Surrogate-model predictions

| formula | functional | remark | result |
|---|---|---|---|
| Cr(110) on top of In2O3(11−20) (corundum type) | ML-predicted r²SCAN+rVV10 | this method failed a lab check: a work of adhesion's change between two substrates | ideal work of separation (W_sep) 3.4 J m-2 |
| Nb(110)/Co2Al9(101) | ML-predicted r²SCAN+rVV10 | - | separation work 3.9 J m-2 |
| AgScO2(01-12)/RuIn3(001) | ML-predicted r²SCAN+rVV10 | - | separation work 0.8 J m-2 |
| ThTe(110)/Si2N2O(110) | ML-predicted r²SCAN+rVV10 | this method failed a lab check: work of separation | separation work 2.1 J m-2 |
| R-3m Sb2Te3(0001) on P-3m1 Ge2Sb2Te5(0001) | ML-predicted r²SCAN+rVV10 | - | separation work 0.3 J m-2 |
| Ni2Ge(101)/MgPdF6(01-12) | ML-predicted r²SCAN+rVV10 | this method failed a lab check: work of separation | separation work 2.1 J m-2 |
| V3Ge(100)/ScAlO3(100) | ML-predicted r²SCAN+rVV10 | this method failed a lab check: work of separation | separation work 2.2 J m-2 |
| Fe3O4(110)/hexagonal NbN(10-10) | ML-predicted r²SCAN+rVV10 | - | separation work 1.9 J m-2 |
| Mo(110) on top of SnO2-terminated cubic perovskite-type BaSnO3(001) | ML-predicted r²SCAN+rVV10 | this method failed a lab check: a work of adhesion's change between two substrates | ideal work of separation (W_sep) 2.5 J m-2 |
| rock-salt NbN(100)/Pd(111) | ML-predicted r²SCAN+rVV10 | - | separation work 3.3 J m-2 |
| LaMg2(100)/MnPd(001) | ML-predicted r²SCAN+rVV10 | - | separation work 2.7 J m-2 |
| C2/c Pd5B2(100) on P42/mnm TiO2(100) | ML-predicted r²SCAN+rVV10 | this method failed a lab check: work of separation | separation work 1.1 J m-2 |